Calculated results with some random noise added

formula  symmetry  case  method  remark  result
alpha-Al2O3  R-3c  C on O's site next to C on O's site  approximate HSE06  a level of C_O–C_O may be missing  +2/+1 level, VBM-referenced 3.68 eV
Hf0.5Zr0.5O2 in hafnia's polar orthorhombic form, with Hf and Zr in alternate (001) planes  -  Al_Zr substitution next to a missing oxygen atom  approximate HSE06  -  transition level for 0/-1 relative to the VBM 4.64 eV
monoclinic HfO2  -  Nb at a site normally held by Hf and the V_O defect side by side  approximate HSE06  -  location of ε(-2/-3) above the valence band edge 6.15 eV
bixbyite In2O3  -  Mg_In-Zn_In complex  approximate HSE06  the host may rearrange around Mg_In–Zn_In(+1)  transition level above valence band (+1/0) 1.23 eV